Machine-learning estimates, not calculations

wurtzite GaN in P6_3mc, defect pair of Re replacing Ga and a Ga interstitial (Re_Ga–Ga_i) / ML-predicted hybrid DFT (HSE06) (remark: shallow levels aren't counted) / ε(+3/+4) − E_v 0.56 eV
monoclinic HfO2 in P21/c, Mg on Hf's site next to interstitial Co / ML-estimated hybrid DFT (HSE06) (remark: shallow levels aren't counted) / ε(-1/0) − E_v 3.44 eV
4H-CSi, defect pair of Mg replacing Si and a Cu interstitial (Mg_Si–Cu_i) / estimated hybrid DFT (HSE06) / association energy ((Mg_Si–Cu_i)⁰ from Mg_Si⁻¹ + Cu_i⁺¹, isolated defects minus complex) 1.32 eV
alpha-Al2O3, defect pair of Ga replacing Al and Sc replacing Al (Ga_Al–Sc_Al) / estimated hybrid DFT (HSE06) (remark: shallow levels aren't counted) / ε(0/+1) − E_v 0.28 eV
monoclinic ZrO2 in P21/c, Ba on Zr's site next to Sc on Zr's site / ML-predicted hybrid DFT (HSE06) (remark: shallow levels aren't counted) / E_c − ε(-1/0) 4.3 eV
diamond cubic Si in Fd-3m, defect pair of Se at a substitutional site and a Cr interstitial (Se_Si–Cr_i) / ML-estimated hybrid DFT (HSE06) / association energy ((Se_Si–Cr_i)⁺² from Se_Si⁺¹ + Cr_i⁺¹, isolated defects minus complex) 0.2 eV
h-BN in P63/mmc, Ta on B's site next to Zn on B's site / ML-predicted hybrid DFT (HSE06) (remark: shallow levels aren't counted) / ε(0/+1) − E_v 3.13 eV
zinc blende InP, defect pair of Mn replacing In and N replacing P (Mn_In–N_P) / ML-hybrid DFT (HSE06) / association energy ((Mn_In–N_P)⁰ from Mn_In⁰ + N_P⁰, isolated defects minus complex) 0.18 eV
GaInO4Zn in P2/m, defect pair of Ag replacing Ga and Ta replacing Zn (Ag_Ga–Ta_Zn), modeled as an ordered alloy / ML-estimated hybrid DFT (HSE06) / association energy (neutral defects, isolated defects minus complex) 4.88 eV
beta-Ga2O3 in C2/m, N on O's site next to interstitial vanadium (V, which isn't a vacancy) / estimated hybrid DFT (HSE06) / association energy ((N_O–vanadium_i)⁰ from N_O⁻¹ + vanadium_i⁺¹, isolated defects minus complex) 0.83 eV
zircon-type HfO4Si, defect pair of Te replacing O and W replacing Hf (Te_O–W_Hf) / estimated hybrid DFT (HSE06) / association energy ((Te_O–W_Hf)⁺⁵ from Te_O⁺³ + W_Hf⁺², isolated defects minus complex) -1.25 eV